{"compound": "ThScMn4Al7", "space_group": "I4/mmm", "method": "ML-r²SCAN", "formation energy from the elements [eV per atom]": -0.39}